Neural-network predictions for possibly hypothetical materials (not calculations):

| Crystal | Symmetry | Functional | Result |
|---|---|---|---|
| In4Ge4O13F | F-43m, cubic | ML-r2SCAN | unscreened plasma frequency 1.91 eV |
| Mo2Rh9Zn | R-3c, rhombohedral | ML-r2SCAN | unscreened plasma frequency 4.37 eV |
| Sc2AlGaAu2 | P-62m | ML-r2SCAN | unscreened plasma frequency 2.93 eV |
| La3Au4Si2 | Amm2, orthorhombic | ML-r2SCAN | unscreened plasma frequency 2.87 eV |
| Y3N2 | R-3m | ML-r2SCAN | unscreened plasma frequency 2.82 eV |
| Rh4Ir5 | Immm, orthorhombic | ML-r2SCAN | unscreened plasma frequency 8.33 eV |
| MnPd4As2 | P321, trigonal | ML-r2SCAN | unscreened plasma frequency 2.83 eV |
| Sr4TiTa3O12 | Cmmm, orthorhombic | ML-r2SCAN | unscreened plasma frequency 3.62 eV |
| Sc3ZnGa3Ge2 | P-62m, hexagonal | ML-r2SCAN | unscreened plasma frequency 3.14 eV |
| Gd2FeRhN | P4/mmm, tetragonal | ML-r2SCAN | unscreened plasma frequency 3.16 eV |
| V5S2 | I4/mmm, tetragonal | ML-r²SCAN+rVV10 | unscreened plasma frequency 3.25 eV |
| MgAg | Pmma, orthorhombic | ML-r2SCAN | plasma energy ħω_p (r2SCAN) 7.83 eV |